tetragonal ZnGaSn2 (P4/mmm) was studied in ML-r²SCAN, where its density equals 7.05 g/cm³.